Machine-learning estimates, not calculations

At the surrogate r2SCAN+rVV10 level, CrB4 (001) [Pnnm] on B13C2 (0001) [R-3m] shows a work of separation per unit area of 4.27 J m-2.
According to surrogate r2SCAN+rVV10, Ni3Se2 (10-11) [R32] on Mo3Si (100) [Pm-3n] has a work of separation per unit area of 3.12 J m-2.
At the surrogate r2SCAN+rVV10 level, Ba (110) on a LiTaO3 (10−10) substrate (remark: this method failed a lab check: a work of adhesion's change between two substrates) shows an interface separation energy of 1.23 J m-2.
At the surrogate r2SCAN+rVV10 level, YGe3 (010) [Cmcm] on AcH2 (110) [Fm-3m] shows a work of separation per unit area of 1.73 J m-2.
At the surrogate r2SCAN+rVV10 level, TaB (010) [Cmcm] on TiSi2 (010) [Cmcm] shows a work of separation per unit area of 4.82 J m-2.
At the surrogate r2SCAN+rVV10 level, NbSe2 (0001) [P63/mmc] on PdTe (0001) [P63/mmc] shows a work of separation per unit area of 0.96 J m-2.
According to surrogate r2SCAN+rVV10, P6222 NbSi2(10-10) on Pm-3m YAg(100) has a work of separation per unit area of 3.4 J m-2.
At the surrogate r2SCAN+rVV10 level, NbN (10-10) [P-6m2] on Nb3B4 (001) [Immm] shows a work of separation per unit area of 3.72 J m-2.